Crystal  Symmetry  Functional  Electronic part of the relative permittivity (εel)
La2V3P5Se20  C2/m, #12  ML-DFT-HSE06  6.82